Estimates for ideal, clean interfaces

At the ML-predicted r2SCAN+rVV10 level, cubic HfPdSn(100)/cubic KCl(100) shows a W_sep of 0.71 J/m^2.

According to ML-predicted r2SCAN+rVV10, Fm-3m Fe3Si(111) on Pm-3n Mo3Si(111) has a W_sep of 5.62 J/m^2.

According to ML-predicted r2SCAN+rVV10, monoclinic TaSb2(001)/cubic Mg2Ge(110) (remark: this method failed a lab check: work of separation) has a W_sep of 1.76 J/m^2.

According to ML-predicted r2SCAN+rVV10, cubic Cs(110)/rhombohedral Sb(0001) has a W_sep of 0.54 J/m^2.

According to ML-predicted r2SCAN+rVV10, cubic Au(100)/tetragonal Ti2N(111) has a W_sep of 3.79 J/m^2.

According to ML-predicted r2SCAN+rVV10, cubic Fe3O4(110)/cubic AlAs(110) (remark: this method failed a lab check: work of separation) has a W_sep of 1.52 J/m^2.

According to ML-predicted r2SCAN+rVV10, rhombohedral BiAlO3(11-20)/cubic SrMnO3(110) has a W_sep of 3.06 J/m^2.

According to ML-predicted r2SCAN+rVV10, orthorhombic ScAlN2(010) [wurtzite (10-10)]/trigonal La2O3(0001) has a W_sep of 1.65 J/m^2.

At the ML-predicted r2SCAN+rVV10 level, cubic Mo(111)/tetragonal CaGeN2(001) (remark: this method failed a lab check: work of separation) shows a W_sep of 3.19 J/m^2.

At the ML-predicted r2SCAN+rVV10 level, the Pt(001)–olivine-type BeAl2O4(100) interface (remark: this method failed a lab check: a work of adhesion's change between two substrates) shows a W_sep of 1.85 J/m^2.

According to ML-predicted r2SCAN+rVV10, TaN(10-11) [P-62m]/orthorhombic SrGd2O4(001) (remark: this method failed a lab check: work of separation) has a W_sep of 2.11 J/m^2.

At the ML-predicted r2SCAN+rVV10 level, I4/mcm Nb5Ge3(110) on Fm-3m Co2FeAl(111) shows a W_sep of 4.51 J/m^2.

According to ML-predicted r2SCAN+rVV10, Fm-3m TiC(100) on Im-3m V(111) has a W_sep of 3.79 J/m^2.

According to ML-predicted r2SCAN+rVV10, orthorhombic Cu3Al(100)/cubic ThO2(111) (remark: this method failed a lab check: work of separation) has a W_sep of 1.04 J/m^2.

According to ML-predicted r2SCAN+rVV10, R-3c Ni3C(11-23) on P6/mmm YGa2(11-20) has a W_sep of 3.37 J/m^2.

According to ML-predicted r2SCAN+rVV10, monoclinic Co2Al9(001)/orthorhombic CrB4(100) has a W_sep of 4.51 J/m^2.

At the ML-predicted r2SCAN+rVV10 level, cubic SrTiO3(110)/orthorhombic LaRhO3(001) shows a W_sep of 3.01 J/m^2.

According to ML-predicted r2SCAN+rVV10, I-4 Zr3Te(101) on P63/mmc SrCuAs(10-12) (remark: this method failed a lab check: work of separation) has a W_sep of 1.72 J/m^2.

According to ML-predicted r2SCAN+rVV10, cubic KMgF3(110)/rhombohedral KLuS2(10-14) has a W_sep of 0.74 J/m^2.

At the ML-predicted r2SCAN+rVV10 level, tetragonal Mo5Si3(100)/tetragonal MgSb2O6(100) (remark: this method failed a lab check: work of separation) shows a W_sep of 3.35 J/m^2.

According to ML-predicted r2SCAN+rVV10, hexagonal Ti(10-10)/cubic Ca3PN(110) (remark: this method failed a lab check: work of separation) has a W_sep of 1.95 J/m^2.

According to ML-predicted r2SCAN+rVV10, Fm-3m HoS(100) on Pnma Ir3Si4(100) has a W_sep of 1.97 J/m^2.

According to ML-predicted r2SCAN+rVV10, I4/m Zr5Te4(110) on P42/mnm RuO2(110) has a W_sep of 2.41 J/m^2.

According to ML-predicted r2SCAN+rVV10, the Cu(111)–Ta-terminated TaN(10−12) (tungsten carbide type) interface (remark: this method has passed no lab check, and failed one on pairs that react) has a W_sep of 3.73 J/m^2.

According to ML-predicted r2SCAN+rVV10, I41/amd MoB(001) on R-3m Bi2Te3(0001) (remark: this method failed a lab check: work of separation) has a W_sep of 0.87 J/m^2.

According to ML-predicted r2SCAN+rVV10, P4/mbm Nb3B2(111) on P63mc BeO(10-10) (remark: this method failed a lab check: work of separation) has a W_sep of 2.16 J/m^2.

At the ML-predicted r2SCAN+rVV10 level, R-3m TlBiTe2(0001) on R3m InSe(0001) shows a W_sep of 0.2 J/m^2.

According to ML-predicted r2SCAN+rVV10, cubic PtSn2(111)/tetragonal BaWO4(001) (remark: this method failed a lab check: work of separation) has a W_sep of 0.4 J/m^2.

At the ML-predicted r2SCAN+rVV10 level, rhombohedral NiS(02-21)/cubic Ni(100) shows a W_sep of 2.9 J/m^2.

According to ML-predicted r2SCAN+rVV10, cubic PdAs2(100)/cubic Fe(100) has a W_sep of 2.76 J/m^2.

At the ML-predicted r2SCAN+rVV10 level, hexagonal Ni3N(0001)/cubic Ni(100) shows a W_sep of 4.47 J/m^2.

At the ML-predicted r2SCAN+rVV10 level, cubic HfIr3(100)/monoclinic NbSb2(001) shows a W_sep of 4.57 J/m^2.